Fe2Ti3Li2Rb2O12 (space group P3c1, No. 158); ML-r2SCAN; saturation magnetisation μ_0M_s 0.008 T
Ba4CrO5 (barium chromium oxide) (space group I4/mmm, No. 139); ML-r²SCAN+U; saturation magnetisation μ_0M_s 0.000 T